Properties predicted by machine learning (not first-principles results).

a-Si0.72Ba0.22B0.06O1.75; ML-r2SCAN+rVV10 (remark: a learned potential made the glass); elastic modulus 52.2 GPa
PdUSi [Pnma, orthorhombic], V_Pd (q = 0) defect, in the palladium-rich limit; ML-r2SCAN meta-GGA; formation enthalpy 2.36 eV